crystal, symmetry, case, method, ionisation energy [eV]
rocksalt sodium hydride (3 1 1), -, from the bulk band edges, ML-DFT-HSE06, 4.97
hexagonal Ag₂Bi₂Al₂S₃Cl₈ (0001), "P6̄2c, hexagonal", from the bulk band edges, ML-r2SCAN+rVV10, 6.84
rhombohedral Li₃GaO₃ (101̄7), "R3̄, rhombohedral", from the bulk band edges, ML-DFT-r2SCAN, 5.42
tetragonal Ag₅CuF₈ (1 1 2), "I4̄, tetragonal", from the bulk band edges, ML-DFT-r2SCAN, 6.59
Li6ZrCr2O14, C2/c, "(001) surface, from the bulk band edges", ML-DFT-HSE06, 7.64
double perovskite Sr₂YSbO₆ (1 0 1̄), -, from the bulk band edges, ML-DFT-r2SCAN, 6.30
monoclinic FeAsTe (1 1 1), "P2₁, monoclinic", from the bulk band edges, ML-r2SCAN+rVV10, 5.07
monoclinic LuSbAs₂S₇ (3 1 0), "C2/m, monoclinic", from the bulk band edges, ML-r2SCAN+rVV10, 5.83